Neural-network predictions for real and hypothetical materials.

cubic Rb2LiAlF6 in Fm-3m, cubic; ML-DFT-r2SCAN (remark: without LO-TO splitting); top zone-centre optical mode 562 cm-1
TiAl2/AlAs(001) interface; ML-DFT-r2SCAN; interfacial energy 1.06 J/m2
orthorhombic SrLa2Te4 in Pnma, orthorhombic, at 300 kelvin; ML-r²SCAN+rVV10; κ_lat without phonon-isotope scattering 0.98 W/m·K
triclinic Ba6Sr4Zn3Cd2As10 in P-1, triclinic; ML-r²SCAN+rVV10; electron effective mass 0.49 m0
amorphous Pb95La5 oxide; ML-r²SCAN with HSE06's shift (remark: a learned potential made the glass; this method failed a lab check); estimated Tauc gap energy ET 2.60 eV
orthorhombic BeGa2O4 in Pnma, orthorhombic, (121) surface plane; ML-r²SCAN+U; valence band maximum below the vacuum level 7.18 eV
cubic BeCd3Te4 in P-43m, cubic, diffusion of interstitial Be, ion charge: 2, path: the easiest; ML-HSE06 on a learned potential's paths; migration barrier 0.79 eV
triclinic YMg6Al7O18 in P1, triclinic, at 300 kelvin; ML-DFT-r2SCAN; κ_lat without phonon-isotope scattering 8.9 W/m·K
a-Bi15P54Te31; ML-r²SCAN+rVV10 (remark: a learned potential made the glass); formation energy per atom (E_form) 0.07 eV/atom
monoclinic Cs7FePb8 in C2/c, monoclinic; ML-r²SCAN+rVV10; G-modulus 5.7 GPa
KNO3(11-20) grown on ZnAl2O4(100); ML-r²SCAN+rVV10 with HSE06 band edges; hole barrier from KNO3 into ZnAl2O4 -0.38 eV
a-B27N73; ML-DFT-r2SCAN (remark: a learned potential made the glass; the modulus is about 15% above a fully relaxed glass's); Young's modulus (Y) 81 GPa